Surrogate-model predictions

[ML-HSE06] carbon (C) in Fd-3m, substitutional Be impurity next to a Li interstitial defect (Be_C–Li_i) (remark: shallow levels aren't counted): (1-/0) acceptor level above the valence band = 1.23 eV
[ML-HSE06] diamond cubic Si in Fd-3m, interstitial Co next to interstitial Mn (remark: shallow levels aren't counted): (0/1+) donor level above the valence band = 0.81 eV
[ML-predicted HSE06] beta-gallium sesquioxide, Cd atom occupying a Ga lattice site next to a Nb atom occupying a Ga lattice site (Cd_Ga–Nb_Ga) (remark: shallow levels aren't counted): (1+/2+) double donor level above the valence band = 0.26 eV
[ML-estimated HSE06] ordered Hf0.5Zr0.5O2 in Pc, Sc atom occupying a Zr lattice site next to an Y atom occupying a Hf lattice site (Sc_Zr–Y_Hf), modeled as an ordered alloy (remark: shallow levels aren't counted): (2-/0) transition level above the valence band = 1.15 eV